# Predictions of a model fitted to DFT for known or invented materials (not calculations)

When the cubic MgTe$_2$(100)/tetragonal YPO$_4$(110) heterojunction is calculated with ML-r²SCAN+rVV10 with HSE06 band edges, the E$_v$(MgTe$_2$) - E$_v$(YPO$_4$) is 4.01 eV.

When the rhombohedral GeTe(11-20)/tetragonal LaOBr(001) heterojunction is calculated with ML-r²SCAN+rVV10 with HSE06 band edges, the E$_v$(GeTe) - E$_v$(LaOBr) is 3.05 eV.

When the monoclinic LaNbO$_4$(110)/orthorhombic SrGa$_2$Te$_4$(010) heterojunction is calculated with ML-r²SCAN+rVV10 with HSE06 band edges, the E$_v$(LaNbO$_4$) - E$_v$(SrGa$_2$Te$_4$) is -2.67 eV.

When the rhombohedral LaAlO$_3$(01-12)/tetragonal SnO$_2$(100) heterojunction is calculated with ML-r²SCAN+rVV10 with HSE06 band edges, the E$_v$(LaAlO$_3$) - E$_v$(SnO$_2$) is 1.13 eV.

When R-3 CaSnF6(11-20) on I-42d CuInTe2(001) is calculated with ML-r²SCAN+rVV10 with HSE06 band edges, the E$_v$(CaSnF$_6$) - E$_v$(CuInTe$_2$) is -6.28 eV.

When the rhombohedral Sr$_2$NI(0001)/trigonal BaMg$_2$Bi$_2$(0001) heterojunction is calculated with ML-r²SCAN+rVV10 with HSE06 band edges, the E$_v$(Sr$_2$NI) - E$_v$(BaMg$_2$Bi$_2$) is -2.43 eV.

We ran ML-r²SCAN+rVV10 with HSE06 band edges on the orthorhombic RuSb$_2$(010)/hexagonal MoTe$_2$(0001) heterojunction, lattice match 2 and found that its E$_v$(RuSb$_2$) - E$_v$(MoTe$_2$) is 0.01 eV.

When Pm-3m BaZrO3(100) on Fm-3m CaF2(110) is calculated with ML-r²SCAN+rVV10 with HSE06 band edges, the E$_v$(BaZrO$_3$) - E$_v$(CaF$_2$) is 3.01 eV.

When the tetragonal TaBO$_4$(110)/trigonal SiO$_2$(10-10) heterojunction is calculated with ML-r²SCAN+rVV10 with HSE06 band edges, the E$_v$(TaBO$_4$) - E$_v$(SiO$_2$) is 0.18 eV.

When the orthorhombic SrZrO$_3$(101)/hexagonal MgMoN$_2$(10-12) heterojunction is calculated with ML-r²SCAN+rVV10 with HSE06 band edges, the E$_v$(SrZrO$_3$) - E$_v$(MgMoN$_2$) is -3.49 eV.

When the cubic AgBr(110)/cubic BN(110) heterojunction is calculated with ML-r²SCAN+rVV10 with HSE06 band edges, the E$_v$(AgBr) - E$_v$(BN) is 1.43 eV.

When the cubic Li$_2$S(111)/orthorhombic CuSbS$_2$(001) heterojunction is calculated with ML-r²SCAN+rVV10 with HSE06 band edges, the E$_v$(Li$_2$S) - E$_v$(CuSbS$_2$) is -0.40 eV.

We ran ML-r²SCAN+rVV10 with HSE06 band edges on the cubic ScAuSn(110)/tetragonal NaMgAs(001) heterojunction and found that its E$_v$(ScAuSn) - E$_v$(NaMgAs) is 1.26 eV.

We ran ML-r²SCAN+rVV10 with HSE06 band edges on the cubic BaO(100)/cubic LaN(100) heterojunction and found that its E$_v$(BaO) - E$_v$(LaN) is -1.75 eV.

When the cubic CaTe(100)/hexagonal WSe$_2$(0001) heterojunction is calculated with ML-r²SCAN+rVV10 with HSE06 band edges, the E$_v$(CaTe) - E$_v$(WSe$_2$) is 0.40 eV.

When P63mc ZnO(10-10) on C2/m HgCdO2(100) is calculated with ML-r²SCAN+rVV10 with HSE06 band edges, the E$_v$(ZnO) - E$_v$(HgCdO$_2$) is -0.33 eV.

We ran ML-r²SCAN+rVV10 with HSE06 band edges on R-3c Al2O3(0001) on P21 HfZrO4(001) [ferroelectric hafnia (100)] and found that its E$_v$(Al$_2$O$_3$) - E$_v$(HfZrO$_4$) is 0.45 eV.

We ran ML-r²SCAN+rVV10 with HSE06 band edges on the cubic BN(100)/tetragonal TmOI(001) heterojunction, lattice match 2 (remark: 4f levels left out) and found that its E$_v$(BN) - E$_v$(TmOI) is 0.02 eV.

We ran ML-r²SCAN+rVV10 with HSE06 band edges on the monoclinic BaTi$_2$O$_5$(10-1)/cubic BP(111)B heterojunction, lattice match 2 and found that its E$_v$(BaTi$_2$O$_5$) - E$_v$(BP) is -2.66 eV.

When the hexagonal AlN(10-10)/cubic PtAs$_2$(100) heterojunction is calculated with ML-r²SCAN+rVV10 with HSE06 band edges, the E$_v$(AlN) - E$_v$(PtAs$_2$) is -2.29 eV.

We ran ML-r²SCAN+rVV10 with HSE06 band edges on the trigonal La$_2$O$_2$Se(01-11)/cubic K$_3$AuO(110) heterojunction and found that its E$_v$(La$_2$O$_2$Se) - E$_v$(K$_3$AuO) is -0.79 eV.

We ran ML-r²SCAN+rVV10 with HSE06 band edges on Pm-3m TlBr(110) on P4/nmm BaHBr(001), fit 2 and found that its E$_v$(TlBr) - E$_v$(BaHBr) is 0.31 eV.

When Pm-3m CsPbBr3(110) on P4mm BaTiO3(100) is calculated with ML-r²SCAN+rVV10 with HSE06 band edges, the E$_v$(CsPbBr$_3$) - E$_v$(BaTiO$_3$) is 2.84 eV.

When the orthorhombic BaCO$_3$(101)/orthorhombic Ta$_3$N$_5$(001) heterojunction is calculated with ML-r²SCAN+rVV10 with HSE06 band edges, the E$_v$(BaCO$_3$) - E$_v$(Ta$_3$N$_5$) is -2.45 eV.